SnS monolayer in contact with PtTe$_{2}$ / ML-r²SCAN+rVV10 with HSE06 band edges (remark: this method failed a lab check) / electron barrier 1.15 eV
GeSe monolayer in contact with Sb(0001) / ML-r²SCAN+rVV10 with HSE06 band edges (remark: this method failed a lab check) / electron barrier 1.05 eV
SnSe$_{2}$ monolayer in contact with CoSi$_{2}$(110) / ML-r²SCAN+rVV10 with HSE06 band edges (remark: this method failed a lab check) / electron barrier 0.29 eV
WS$_{2}$ monolayer in contact with NiSi$_{2}$(110) / ML-r²SCAN+rVV10 with HSE06 band edges (remark: this method failed a lab check) / electron barrier 1.01 eV